Compound & Symmetry & Theory & Remark & Result \\
\hline
amorphous W₀.₄₅Cu₀.₂₂N₀.₂₂Zr₀.₁₁ & - & ML-DFT (r2SCAN) & a learned potential made the glass & gravimetric density 13.20 g/cm³ \\
NaCl & F-43m & ML-DFT (r2SCAN) & - & shear elastic modulus 4.85 GPa \\
orthorhombic Zr₁₅SbGe₁₆ & Pmmm & ML-DFT (r2SCAN) & - & estimated Eg 0.00 eV \\
monoclinic Ni₂Ti₃Sc₃O₁₂ & Cm & ML-hybrid DFT (HSE06) & - & high-frequency dielectric constant 4.99 \\
monoclinic rubidium ozonide & P2₁/c & ML-r²SCAN and HSE06 & - & high-frequency dielectric constant 2.27 \\
amorphous Al87W7Nb6 & - & ML-DFT (r2SCAN) & a learned potential made the glass; the modulus is about 15% above a fully relaxed glass's & modulus of elasticity 114 GPa \\
amorphous Ta₀.₅₁Bi₀.₂₉Ca₀.₂O₁.₉₁ & - & ML-r²SCAN+rVV10 & a learned potential made the glass & ΔE_form -2.70 eV/atom \\
amorphous Mg₀.₆₅Ta₀.₂₂Hf₀.₁₃O₁.₄₆ & - & ML-r²SCAN+rVV10 & a learned potential made the glass & gravimetric density 5.84 g/cm³ \\